Task: estimate the ML-r2SCAN with HSE06's shift result for amorphous Sr47Se19Al7S27 (remark: a learned potential made the glass; this method failed a lab check).
Answer: estimated optical gap E_opt from Tauc extrapolation 2.67 eV

Q: What does ML-r2SCAN with HSE06's shift give for amorphous 75.8ZnO-24.2Al₂O₃ (mol%) (remark: a learned potential made the glass; this method failed a lab check)?
A: The estimated optical gap E_opt from Tauc extrapolation is 3.17 eV.

Task: estimate the ML-r2SCAN with HSE06's shift result for amorphous 79.5ZrO₂-20.5Ta₂O₅ (mol%) (remark: a learned potential made the glass; this method failed a lab check).
Answer: estimated optical gap E_opt from Tauc extrapolation 4.84 eV

Q: What does ML-r2SCAN with HSE06's shift give for amorphous Mo48Ti28Ge18B6 oxide (remark: a learned potential made the glass; this method failed a lab check)?
A: The estimated optical gap E_opt from Tauc extrapolation is 4.06 eV.

Q: What does ML-r2SCAN with HSE06's shift give for amorphous S60Sn21Si10W9 oxide (remark: a learned potential made the glass; this method failed a lab check)?
A: The estimated optical gap E_opt from Tauc extrapolation is 4.48 eV.

Q: What does ML-r2SCAN with HSE06's shift give for amorphous 85.7SnO₂-8In₂O₃-6.3P₂O₅ (mol%) (remark: a learned potential made the glass; this method failed a lab check)?
A: The estimated optical gap E_opt from Tauc extrapolation is 2.49 eV.

Task: estimate the ML-r2SCAN with HSE06's shift result for a-Sb₆₃Ge₁₈S₁₉ (remark: a learned potential made the glass; this method failed a lab check).
Answer: estimated optical gap E_opt from Tauc extrapolation 0.27 eV

Task: estimate the ML-r2SCAN with HSE06's shift result for amorphous Si51Hf29Zr20 oxynitride with 35% N (remark: a learned potential made the glass; this method failed a lab check).
Answer: estimated optical gap E_opt from Tauc extrapolation 3.88 eV

Task: estimate the ML-r2SCAN with HSE06's shift result for amorphous Al68Sr20Hf12 oxynitride with 31% N (remark: a learned potential made the glass; this method failed a lab check).
Answer: estimated optical gap E_opt from Tauc extrapolation 4.25 eV

Task: estimate the ML-r2SCAN with HSE06's shift result for a-Ge₃₇Ga₃₃As₃₀ (remark: a learned potential made the glass; this method failed a lab check).
Answer: estimated optical gap E_opt from Tauc extrapolation 0.73 eV

Q: What does ML-r2SCAN with HSE06's shift give for a-Ti₀.₄₉P₀.₂₄Pb₀.₁₇La₀.₁O₁.₆₅₅N₀.₁₆₄ (remark: a learned potential made the glass; this method failed a lab check)?
A: The estimated optical gap E_opt from Tauc extrapolation is 3.69 eV.

Task: estimate the ML-r2SCAN with HSE06's shift result for amorphous Sb17Ge31As20Se32 (remark: a learned potential made the glass; this method failed a lab check).
Answer: estimated optical gap E_opt from Tauc extrapolation 0.62 eV

Q: What does ML-r2SCAN with HSE06's shift give for amorphous 93.3HfO₂-3.6Sc₂O₃-3.1SiO₂ (mol%) (remark: a learned potential made the glass; this method failed a lab check)?
A: The estimated optical gap E_opt from Tauc extrapolation is 5.50 eV.

Q: What does ML-r2SCAN with HSE06's shift give for a-Sb₁₇Se₆₄Te₁₉ (remark: a learned potential made the glass; this method failed a lab check)?
A: The estimated optical gap E_opt from Tauc extrapolation is 0.94 eV.

Q: What does ML-r2SCAN with HSE06's shift give for amorphous 60.2Al₂O₃-16.8Sc₂O₃-23HfO₂ (mol%) (remark: a learned potential made the glass; this method failed a lab check)?
A: The estimated optical gap E_opt from Tauc extrapolation is 5.89 eV.

Task: estimate the ML-r2SCAN with HSE06's shift result for amorphous Si81Hf7Zr6Ge6 oxide (remark: a learned potential made the glass; this method failed a lab check).
Answer: estimated optical gap E_opt from Tauc extrapolation 6.24 eV

Q: What does ML-r2SCAN with HSE06's shift give for a-Ag₃₈Te₆₂ (remark: a learned potential made the glass; this method failed a lab check)?
A: The estimated optical gap E_opt from Tauc extrapolation is 0.53 eV.

Q: What does ML-r2SCAN with HSE06's shift give for amorphous 83.7TeO₂-16.3Al₂O₃ (mol%) (remark: a learned potential made the glass; this method failed a lab check)?
A: The estimated optical gap E_opt from Tauc extrapolation is 3.74 eV.

Q: What does ML-r2SCAN with HSE06's shift give for amorphous Al91La9 oxide (remark: a learned potential made the glass; this method failed a lab check)?
A: The estimated optical gap E_opt from Tauc extrapolation is 6.28 eV.

Task: estimate the ML-r2SCAN with HSE06's shift result for a-Na₄₆Si₂₅Se₂₉ (remark: a learned potential made the glass; this method failed a lab check).
Answer: estimated optical gap E_opt from Tauc extrapolation 2.22 eV

Task: estimate the ML-r2SCAN with HSE06's shift result for Zr₄₀Ag₆₀ metallic glass (remark: a learned potential made the glass; this method failed a lab check).
Answer: estimated optical gap E_opt from Tauc extrapolation 2.37 eV

Q: What does ML-r2SCAN with HSE06's shift give for amorphous As23Ge30S32Se15 (remark: a learned potential made the glass; this method failed a lab check)?
A: The estimated optical gap E_opt from Tauc extrapolation is 1.37 eV.

Task: estimate the ML-r2SCAN with HSE06's shift result for amorphous 39.2B₂O₃-17.5Na₂O-33.3SiO₂-10Al₂O₃ (mol%) (remark: a learned potential made the glass; this method failed a lab check).
Answer: estimated optical gap E_opt from Tauc extrapolation 6.97 eV

Q: What does ML-r2SCAN with HSE06's shift give for amorphous Zn73Ti20Al7 oxide (remark: a learned potential made the glass; this method failed a lab check)?
A: The estimated optical gap E_opt from Tauc extrapolation is 3.46 eV.